Cu6 P1 S8 Sc3 Se2(001) slab [P-42_1m] / ML-RPBE / DFT-RPBE adsorption energy E_ads of H: 0.1 eV